Every entry in this file is a machine-learned estimate of what the listed functional would return, not a calculated or measured result. Some random noise has been added.

What does ML-estimated HSE06 give for the binding energy (neutral pair relative to its separate neutral parts, positive if bound) of Li at an interstitial site with a single H interstitial as its nearest neighbour in Ge? 0.6 eV.
Entry for a complex of an interstitial Sc atom and a single C interstitial at nearest-neighbour separation in hexagonal La2O3 (remark: all defects neutral): ML-estimated HSE06 pairwise binding energy = 3.6 eV.
If you need the binding energy (neutral pair relative to its separate neutral parts, positive if bound) for an interstitial Pd atom paired with substitutional W on the Zr site at nearest-neighbour distance in HfZrO4, ML-estimated HSE06 gives 4.41 eV.
With exchange and correlation described by ML-estimated r2SCAN, the separation energy per unit area (after relaxation, impurity kept on the side that minimizes the energy) for Ca(111) in contact with B-ended CuAl2-type W2B(001) across an interface containing B at a coverage of 1.11 ML (remark: not checked against measurements) is 2.69 J/m².
ML-estimated HSE06 | vanadium on the Si sublattice and As at a site normally held by Si on neighbouring sites in Si (Fd-3m) | binding energy (separated minus paired, all defects neutral) | 1.54 eV
Modelling a layer of Ni(001) on a substrate of fluorite-type CaF2(111) with B at an areal density of 11.2 nm^-2 sandwiched between them (remark: this method failed a lab check: a work of adhesion's change between two substrates) with ML-estimated r2SCAN+rVV10, one finds that the work of separation after relaxation is 0.60 J/m2.
For the W-on-C substitution immediately neighbouring the Ca-on-C substitution in C, the pair binding strength (energy by which the neutral pair lies below its separate neutral constituents) at the ML-estimated HSE06 level of theory is about 1.6 eV.
The ML-estimated r2SCAN number for the interface segregation energy (referenced to the dopant inside the semiconductor, negative if the best interface site attracts it) of a single Mn interstitial sitting between the amorphous Si0.9Ge0.1O2 film and the Si(001) surface (remark: an idealized interface; a learned potential made the glass) is about -1.3 eV.
For one Zn atom in an interstitial position located at the Ge(110)/Sc boundary (remark: an idealized interface), the interfacial dopant segregation energy expected from ML-estimated r2SCAN is -2.6 eV.
Evaluating the defect-pair binding energy for BN (F-43m) with Se substituting for N sitting right next to one F atom in place of a host N atom (remark: all defects neutral) with ML-estimated HSE06 gives 0.3 eV.
For Al occupying one Si site at the boundary between Si(001) and a film of Pt3Pb (remark: an idealized interface), ML-estimated r2SCAN gives the segregation energy (energy change on moving the dopant from inside the semiconductor to its most stable interface site) as about -1.60 eV.
According to ML-estimated r2SCAN, the interfacial dopant segregation energy for a single B atom replacing Ge placed at the WNi4 (relaxed from COD 1523560)-on-Ge(111) interface (remark: an idealized interface) equals -0.6 eV.
ML-estimated r2SCAN | an interface between Sc5Si3 and SiGe(001) containing Mg at a site normally held by Si (remark: an idealized interface) | segregation energy (energy change on moving the dopant from inside the semiconductor to its most stable interface site) | about -2.20 eV
Result for Re(0001) on MgWO4(-111) (wolframite structure) with S at a dose of 4.5e14 cm^-2 trapped beneath the film (remark: this method failed a lab check: a work of adhesion's change between two substrates), ML-estimated r2SCAN+rVV10 level, relaxed work of separation: about 0.3 J/m2.
